Surrogate-model predictions

Calculations on As on Si's site next to interstitial Cr in alpha-quartz SiO2 in P3221 with ML-predicted HSE06 (remark: shallow levels aren't counted) yield a position of the 0/-1 level above the VBM of 6.07 eV. With surrogate HSE06, we obtain for the C_O-La_In complex in bixbyite In2O3 a binding energy of the complex formed via C_O(+4) + La_In(0) → C_O–La_In(+4) of -0.02 eV. Calculations on Ag on In's site next to interstitial O in InGaZnO4 in P2/m (an ordered alloy) with ML-HSE06 (remark: shallow levels aren't counted) yield a 0/-1 charge-state transition energy above the VBM of 1.06 eV. Calculations on the nearest-neighbour pair of one C atom in place of a host Mo atom and O on the S sublattice in 2H-MoS2 in P63/mmc with surrogate HSE06 (remark: shallow levels aren't counted) yield a -1/-2 thermodynamic level below the CBM of 0.38 eV. With ML-HSE06, we obtain for an extra, interstitial hydrogen atom beside substitutional iodine on the oxygen sublattice in monoclinic ZrO2 a reaction energy gain for I_O(+1) + H_i(+1) → I_O–H_i(+2) of 0.12 eV. With estimated HSE06, we obtain for Mg on Si's site next to interstitial F in zinc-blende SiGe (an ordered alloy) (remark: shallow levels aren't counted) a +1/0 ionization level above the VBM of 0.07 eV. Calculations on diffusing Br interstitials in charge state +1 in Y3Al5O12 (garnet) with ML-estimated HSE06 yield a migration barrier of 0.77 eV. Calculations on a nearest-neighbor pair of Li in place of one Ga atom and Cl in place of one O atom in beta-Ga2O3 in C2/m with surrogate HSE06 (remark: shallow levels aren't counted) yield a position of the +2/+1 level above the VBM of 0.63 eV. With ML-estimated HSE06, we obtain for F substituting for O in the first coordination shell of Si substituting for O in HfO2 in Pca21 an energy gain upon F_O(+1) + Si_O(+4) → F_O–Si_O(+5) of -0.37 eV. With surrogate r2SCAN, we obtain for the +3 state of interstitial Hf in GaAs in F-43m (zinc-blende) a migration enthalpy of 2.01 eV. Calculations on S substituting for O in the first coordination shell of the Ag-on-Sn substitution in rutile SnO2 with ML-estimated HSE06 (remark: shallow levels aren't counted) yield an energy of the +5/+3 transition above the valence band top of 0.8 eV. With ML-HSE06, we obtain for the +1 state of mobile interstitial I in BN (hexagonal) a diffusion barrier of 0.26 eV. Calculations on Ca on the Si sublattice and a vacancy on the Si sublattice side by side in Si-I with estimated HSE06 (remark: shallow levels aren't counted) yield a -1/-2 level relative to the VBM of 0.92 eV. Calculations on the Be_Si-Hf_Si complex in β-Si3N4 with ML-estimated HSE06 yield a complex binding energy, Be_Si(0) + Hf_Si(0) → Be_Si–Hf_Si(0) of 0.71 eV. Calculations on Sn in place of one In atom beside Cl at an As site in CuAu-I ordered InGaAs2 in P-4m2 (an ordered alloy) with ML-predicted HSE06 yield a binding energy evaluated at the conduction band's bottom of 0.38 eV. Calculations on the P_Si-Sn_Si complex in Si2N2O in Cmc21 with ML-estimated HSE06 yield a complex binding energy, P_Si(-1) + Sn_Si(0) → P_Si–Sn_Si(-1) of 1.39 eV.